Estimated by a model fitted to DFT

ML-predicted hybrid DFT (HSE06) run on o-HfO₂ (space group Pca2₁), S_O–Br_O pair finished: binding energy E_b (positive if bound) for Br_O⁺ + S_O²⁺ → (Br_O–S_O)³⁺ = 0.33 eV